Within ML-r2SCAN+rVV10 with HSE06 band edges, Er on Ba's site in BaScCuSe3 [Cmcm] (remark: further charges may be stable; 4f levels left out) is found to have a (0/+) defect level above the top of the valence band of 1.43 eV. a film of a-Ho0.9Sr0.1O1.45 on GaN was studied in ML-r2SCAN with hybrid band edges (remark: a learned potential made the glass; this method failed a lab check; 4f levels left out), where its conduction-edge offset (Ho0.9Sr0.1O1.45 minus GaN) equals 1.36 eV. Within ML-r²SCAN, Al13Co42Pt7Rh [R-3m] (remark: without LO-TO splitting) is found to have a highest Γ-point phonon frequency of 368 cm^-1. CsZn4(BO3)3 [Cmme, no. 67] was studied in ML-r2SCAN and HSE06, where its static dielectric constant ε_0 equals 6.7.